# Neural-network predictions for possibly hypothetical materials (not simulated directly)

Task: estimate the ML-r2SCAN+D3 result for melt-quenched amorphous Se0.79Ga0.16Sb0.05 (remark: a learned potential made the glass).
Answer: ΔE_form -0.19 eV atom⁻¹

Q: What does ML-r²SCAN give for NaBaAlWO6 [P1]?
A: The shear modulus G is 71 GPa.

Q: What does ML-r2SCAN+rVV10 with HSE06 band edges give for Pt(001) on YAlO3(100) (orthorhombic perovskite structure)?
A: The n-type SBH is 4.04 eV.

Task: estimate the ML-r2SCAN+rVV10 result for melt-quenched amorphous La0.51Hf0.49Ox (remark: a learned potential made the glass).
Answer: elastic modulus (E) 103 GPa

Q: What does ML-r²SCAN give for monoclinic Cu2HfTe2Se [No. 12]?
A: The electron band mass is 0.70 m_0.

Task: estimate the ML-r²SCAN result for orthorhombic Sn5Bi3Sb10Ir18 [No. 64].
Answer: heat of formation -0.18 eV atom⁻¹

Task: estimate the ML-RPBE result for cubic Cd3GeTe4(100) [No. 221].
Answer: energy of hydrogen adsorption with the revised Perdew–Burke–Ernzerhof (RPBE) functional 0.62 eV

Task: estimate the ML-r²SCAN result for Ra2MgF6 [P42/mnm].
Answer: electron band mass 0.46 m_0